A fitted model's guesses for known or invented materials.

| compound | space group | functional | result |
|---|---|---|---|
| V2Ca2Bi2O | I4/mmm | ML-r²SCAN+rVV10 | density 6.73 g/cm³ |
| MgIn2Se4 | R-3m | ML-r²SCAN+rVV10 | transverse sound speed 1.77 km/s |
| B$_{2}$AsP | P$\bar{1}$, #2 | ML-r2SCAN | electron Frohlich coupling 0.0124 |
| Cc Cu2SnS3(010) on Cmce Ba5Sb4(001) | - | ML-r²SCAN+rVV10 with HSE06 band edges | conduction offset (film less substrate) -0.55 eV |